Estimates, from a fitted model

For each compound: ML-estimated fundamental gap [electron-volts]; ML-estimated Debye θ [K]; ML-estimated average atomic volume [Å³]
Gd3ZrHg3S2Cl15 is 3.37, 171, 26
HfTi3I4N4 is 0.79, 240, 21
Sr1.692Ca0.188Ta15O32 is 0.34, 416, 12.3
InTe0.85Se0.15 is 0.52, 166, 30
tetragonal Sn0.2Pt0.8O2 (P42/mnm, #136) is 1.67, 425, 11.1
As2Pd2.85Sn0.15Se8 is 1.30, 164, 24
Ba0.51La0.49B6 is 1.33, 807, 10.5
K2PdSe0.4S1.6 is 1.66, 240, 25